SnAgBaTe3 [P2_1/m] was studied in ML-r2SCAN, where its modulus of elasticity in shear equals 13 GPa.
C17H12FNO2 [P-1] was studied in ML-r2SCAN+rVV10, where its formation energy per atom equals -0.2 eV atom⁻¹.
PtSc6N5 [Cmmm] was studied in ML-r2SCAN, where its plasma energy ħω_p equals 3.4 eV.
A (011)-oriented surface of Al2Au15Cu2Nb [C2/m] was studied in ML-r2SCAN, where its workfunction equals 4.9 eV.